# ML estimates

compound	space group	theory	magnetic moment [μB/atom]
HfZr4C4	Cm, no. 8	ML-DFT (r2SCAN)	0.000
CaYMnS4	P-1	ML-DFT (r2SCAN)	0.000
Ag7Ge6	R-3m	ML-r2SCAN+rVV10	0.000
Sb4SiO9	Pm, no. 6	ML-hybrid DFT (HSE06)	0.000
MnFe2CoAl4	P4/mmm, no. 123	ML-DFT (r2SCAN)	0.110
KVO3	R3m, no. 160	ML-r2SCAN+U	0.000
Cu2CaSiSe3S	Fmmm, no. 69	ML-hybrid DFT (HSE06)	0.000
Ni2FeTaO6	R3, no. 146	ML-r2SCAN+U	0.038
C26H30Ba2B4O10	P-1, no. 2	ML-r2SCAN+rVV10	0.000
Fe4B6O15	R3	ML-r2SCAN+rVV10	0.001
NaBeSb	I4/mmm, no. 139	ML-r2SCAN+rVV10	0.000
Na16SnGe7O24	P1	ML-hybrid DFT (HSE06)	0.000
K2Li2HfO4	P42/mcm, no. 132	ML-hybrid DFT (HSE06)	0.000
MgCu2O3	C2/c	ML-DFT (r2SCAN)	0.000
Ag2CdGeTe2Se2	C2, no. 5	ML-r2SCAN+rVV10	0.000
SrCa3MgO5	Fm-3, no. 202	ML-DFT (r2SCAN)	0.000
Li4Al4GeO9	P-3m1, no. 164	ML-DFT (r2SCAN)	0.000
La4Bi	I4/mmm	ML-DFT (r2SCAN)	0.002
Ni3GeO5	P-1, no. 2	ML-r2SCAN+U	0.001
Zr3Ti4CoPtRh3	Fm-3m, no. 225	ML-DFT (r2SCAN)	0.003
HgIn4P5	I-4, no. 82	ML-r2SCAN+rVV10	0.000
Mn3In6Ga6Cu2O23	Aea2, no. 41	ML-r2SCAN+U	0.003
SrZr3As4	Fmmm	ML-DFT (r2SCAN)	0.000
B7Sn3	C2/m, no. 12	ML-r2SCAN+rVV10	0.000